# Neural-network predictions for materials that may not exist

| Crystal | Space group | Case | Method | Remark | Result |
|---|---|---|---|---|---|
| a-As$_{49}$Te$_{42}$Se$_9$ | - | - | ML-r²SCAN+D3 | a learned potential made the glass | formation energy 0.11 eV/atom |
| Ag3 In7(201) slab | Cmmm | - | ML-DFT-r2SCAN | - | surface energy σ 0.45 J/m^2 |
| O4 Sr1 Ti2 | Cmcm | O hopping between interstitial positions, ion charge: -2, path: the easiest | ML-HSE06 on a learned potential's paths | - | diffusion energy barrier 0.35 eV |
| CdBN | Cmcm | neutral N vacancy, N-rich | ML-DFT-r2SCAN | - | formation enthalpy 4.24 eV |
| amorphous 38.1La$_2$O$_3$·41.3HfO$_2$·20.6Ta$_2$O$_5$ | - | - | ML-r²SCAN with HSE06's shift | a learned potential made the glass; this method failed a lab check | predicted optical band gap (Tauc) 5.15 eV |
| bilayer La2I5 | - | - | ML-r²SCAN+rVV10 | this method failed a lab check | energy per unit area required to separate the layers 0.222 J/m^2 |
| a-W$_{60}$Ir$_{34}$Au$_6$ | - | - | ML-DFT-r2SCAN | a learned potential made the glass | mass density 16.65 g/cm3 |
| La8Rh5Ir | I-4 | (110) surface | ML-DFT-r2SCAN | - | surface energy σ 0.90 J/m^2 |
| Re(0001) on matlockite-type LaOCl(001) | - | - | ML-r²SCAN+rVV10 | this method failed a lab check | reversible work per unit area to separate the interface into two free surfaces 0.59 J/m^2 |
| H7 Sr2 Zn2 | P$\bar{3}$ | - | ML-DFT-r2SCAN | - | optical dielectric constant calculated with r2SCAN 4.50 |
| a-Ge$_{28}$Te$_{21}$Se$_9$S$_{42}$ | - | - | ML-r²SCAN with HSE06's shift | a learned potential made the glass; this method failed a lab check | predicted optical band gap (Tauc) 1.30 eV |
| B15 Cu1 H10 O7 | C2/c | - | ML-r²SCAN+rVV10 | - | formation energy -0.73 eV/atom |